Machine-learning estimates, not calculations

* orthorhombic Cu2SnTe3(101) deposited on rhombohedral MgPSe3(0001): ML-estimated r2SCAN+rVV10 (remark: this method failed a lab check: work of separation) work of separation 0.26 J/m²
* Fm-3m HoAs(100) on Pnnm InS(010): ML-estimated r2SCAN+rVV10 (remark: this method failed a lab check: work of separation) work of separation 0.69 J/m²
* cubic PbS(110) deposited on cubic SrCl2(110): ML-estimated r2SCAN+rVV10 work of separation 0.41 J/m²
* Zr(0001) bonded to Ta-ended Ta2N(10−11): ML-estimated r2SCAN+rVV10 (remark: this method has passed no lab check, and failed one on pairs that react) work of separation 4.48 J/m²
* hexagonal Ti2AlC(0001) deposited on cubic YMg(111): ML-estimated r2SCAN+rVV10 work of separation 2.81 J/m²
* fcc Ag(110) deposited on cubic C(110): ML-estimated r2SCAN+rVV10 (remark: this method failed a lab check: work of separation) work of separation 1.61 J/m²
* Fd-3m NdPt2(111) on F-43m CdTe(100): ML-estimated r2SCAN+rVV10 (remark: this method failed a lab check: work of separation) work of separation 1.83 J/m²
* cubic LaH2(110) deposited on cubic VN(100): ML-estimated r2SCAN+rVV10 work of separation 1.61 J/m²
* pyrite-type PdSb2(110) deposited on CsCl-type TmTl(110): ML-estimated r2SCAN+rVV10 work of separation 2.25 J/m²
* I41md TaP(101) on I41/amd HfSiO4(100): ML-estimated r2SCAN+rVV10 (remark: this method failed a lab check: work of separation) work of separation 1.43 J/m²
* chalcopyrite AgGaTe2(101) deposited on tetragonal HfO2(101): ML-estimated r2SCAN+rVV10 work of separation 0.46 J/m²
* bcc Ta(110) deposited on C15 YPt2(110): ML-estimated r2SCAN+rVV10 work of separation 4.18 J/m²
* trigonal PtS2(0001) deposited on cubic BAs(111)B: ML-estimated r2SCAN+rVV10 work of separation 0.91 J/m²
* P63/mmc Co(10-10) on P4/mmm MnIr(110): ML-estimated r2SCAN+rVV10 work of separation 4.62 J/m²
* cubic K2Se(110) deposited on monoclinic Y2MoO6(010): ML-estimated r2SCAN+rVV10 work of separation 0.72 J/m²
* tetragonal CoPt(001) deposited on tetragonal ZnGa2Te4(100): ML-estimated r2SCAN+rVV10 (remark: this method failed a lab check: work of separation) work of separation 1.78 J/m²
* orthorhombic W2C(010) deposited on c-BN(110): ML-estimated r2SCAN+rVV10 (remark: this method failed a lab check: work of separation) work of separation 2.59 J/m²
* fcc Al(111) deposited on hexagonal Hf5Si3(10-10): ML-estimated r2SCAN+rVV10 work of separation 3.44 J/m²
* cubic LaPd3(110) deposited on hexagonal TaS2(0001): ML-estimated r2SCAN+rVV10 work of separation 2.01 J/m²
* fcc Al(100) deposited on cubic TiPtSn(110): ML-estimated r2SCAN+rVV10 (remark: this method failed a lab check: work of separation) work of separation 2.59 J/m²
* Ba(110) bonded to ZrC(110): ML-estimated r2SCAN+rVV10 (remark: this method has passed no lab check, and failed one on pairs that react) work of separation 2.04 J/m²
* Y(0001) on RuSi(110) (caesium chloride structure): ML-estimated r2SCAN+rVV10 (remark: this method has passed no lab check, and failed one on pairs that react) work of separation 3.12 J/m²
* cubic ScAl3(100) deposited on rhombohedral Al4C3(0001): ML-estimated r2SCAN+rVV10 (remark: this method failed a lab check: work of separation) work of separation 1.22 J/m²
* Ga(010) bonded to TiSi(210): ML-estimated r2SCAN+rVV10 (remark: this method has passed no lab check, and failed one on pairs that react) work of separation 2.01 J/m²
* tetragonal MoSi2(101) deposited on PbFCl-type LaSF(001): ML-estimated r2SCAN+rVV10 (remark: this method failed a lab check: work of separation) work of separation 0.94 J/m²
* tetragonal AlGaAs2(112) [zincblende (110)] deposited on cubic La2O3(110): ML-estimated r2SCAN+rVV10 work of separation 1.61 J/m²
* tetragonal TiAl3(101) deposited on orthorhombic K2S3(010): ML-estimated r2SCAN+rVV10 (remark: this method failed a lab check: work of separation) work of separation 2.61 J/m²
* P-3m1 NiTe2(0001) on R-3m RbErS2(0001): ML-estimated r2SCAN+rVV10 (remark: this method failed a lab check: work of separation) work of separation 0.32 J/m²
* Pnnm Pd2B(010) on Fd-3m LaPt2(110): ML-estimated r2SCAN+rVV10 work of separation 3.2 J/m²
* tetragonal NbAs(103) deposited on monoclinic TiS3(001): ML-estimated r2SCAN+rVV10 (remark: this method failed a lab check: work of separation) work of separation 0.76 J/m²
* Zr(0001) bonded to Ti-ended Ti5Si3(0001): ML-estimated r2SCAN+rVV10 (remark: this method has passed no lab check, and failed one on pairs that react) work of separation 3.3 J/m²
* tetragonal MoO2(100) deposited on wolframite InNbO4(110): ML-estimated r2SCAN+rVV10 (remark: this method failed a lab check: work of separation) work of separation 1.18 J/m²